ML-DFT (r2SCAN) gives the (21-30) facet of PF3 (P63mc) an ionization energy of 7.79 eV.